Estimated by a model fitted to DFT

ML-estimated r2SCAN+rVV10 predicts that P63/mmc Ti(10-11) on Fm-3m ZrO2(111) (remark: this method failed a lab check: work of separation) has an interface separation energy of 2.63 J/m^2.

ML-estimated r2SCAN+rVV10 predicts that the Ta2Ni (101) [I4/mcm]/NiF2 (100) [P42/mnm] interface (remark: this method failed a lab check: work of separation) has an interface separation energy of 1.43 J/m^2.

ML-estimated r2SCAN+rVV10 gives the ZrW2 (110) [Fd-3m]/RbCl (110) [Fm-3m] interface (remark: this method failed a lab check: work of separation) an interface separation energy of 0.75 J/m^2.

ML-estimated r2SCAN+rVV10 gives P2/c YTaO4(010) on Fm-3m NaCl(100) an interface separation energy of 0.44 J/m^2.

ML-estimated r2SCAN+rVV10 gives a Hf (0001) coating on YTaO4 (010) (remark: this method failed a lab check: a work of adhesion's change between two substrates) a work of interfacial separation per unit area of 1.75 J/m^2.

ML-estimated r2SCAN+rVV10 gives the BaAg2 (011) [Imma]/MgBe2N2 (0001) [P-3m1] interface (remark: this method failed a lab check: work of separation) an interface separation energy of 0.57 J/m^2.

ML-estimated r2SCAN+rVV10 gives the Ta5B6 (111) [Cmmm]/PtGe (001) [Pnma] interface an interface separation energy of 2.96 J/m^2.

ML-estimated r2SCAN+rVV10 predicts that the BaMg2Sb2 (0001) [P-3m1]/BeTe (111)B [F-43m] interface has an interface separation energy of 0.91 J/m^2.

ML-estimated r2SCAN+rVV10 gives the TaB2 (0001) [P6/mmm]/Ge2ON2 (010) [Cmc21] interface (remark: this method failed a lab check: work of separation) an interface separation energy of 3.84 J/m^2.

ML-estimated r2SCAN+rVV10 gives the Ti6O (0001) [P-31c]/ScPd3 (111) [Pm-3m] interface an interface separation energy of 4.55 J/m^2.

ML-estimated r2SCAN+rVV10 gives the Ir3Si (101) [I4/mcm]/Cr2O3 (01-12) [R-3c] interface (remark: this method failed a lab check: work of separation) an interface separation energy of 2.13 J/m^2.

ML-estimated r2SCAN+rVV10 predicts that the YbPd (110) [Pm-3m]/TiAlN2 (001) [P4/mmm] [rock salt (100)] interface has an interface separation energy of 1.76 J/m^2.

ML-estimated r2SCAN+rVV10 gives CuAu(101) on PtSi(011) (MnP structure) (remark: this method has passed no lab check, and failed one on pairs that react) a work of interfacial separation per unit area of 2.35 J/m^2.

ML-estimated r2SCAN+rVV10 predicts that the Bi4Te3 (10-14) [R-3m]/CsS (010) [Immm] interface has an interface separation energy of 0.37 J/m^2.

ML-estimated r2SCAN+rVV10 gives the TiB2 (10-11) [P6/mmm]/NbGe2 (0001) [P6222] interface an interface separation energy of 3.49 J/m^2.

ML-estimated r2SCAN+rVV10 gives the Cu (111) [Fm-3m]/BN (111)A [F-43m] interface (remark: this method failed a lab check: work of separation) an interface separation energy of 1.97 J/m^2.